Estimates, from a fitted model

Columns: ML-estimated band gap [eV]; ML-estimated elastic modulus [GPa]; ML-estimated point of fusion [K]; ML-estimated coefficient of thermal conductivity [W/m·K]; ML-estimated highest phonon frequency [wavenumbers]
EuBr0.7Cl0.3O: 2.5 73 1448 2.85 474
SbO4: 3.0 90 745 7.2 1084
EuCs1.9Rb0.1SiS4: 2.5 30 1314 0.89 516
Rb3SrIn17S28: 2.2 53 1246 1.26 359
EuMg1.4Zn0.6Bi2 (P-3m1): 0.17 54 1147 2.46 215
Ga2SiTe3: 1.1 36 847 2.06 429
MgAg2GeSe4: 1.9 40 1070 0.51 309
La5Te8Au: 0.9 65 1673 0.72 176
ZrFe2O5: 2.0 210 1873 6.2 745
CrGeTe2.94S0.06 (R-3): 0.38 45 1015 1.56 314
Ba3Ce6Cr2SiO16: 2.4 140 2102 1.80 810